Machine-learning estimates

formula  space group  functional  result
Hf$_{4}$H$_{10}$N$_{4}$O$_{2}$  No. 2  ML-r²SCAN+rVV10  m$_{e}$* 1.5 m_e
F in Pt at 750 K  -  ML-r2SCAN meta-GGA  free energy of grain boundary segregation -0.6 eV